According to ML-r2SCAN+rVV10 and r2SCAN, MgCd4S5 in R3m has a highest longitudinal piezoelectric constant e of 0.38 C/m².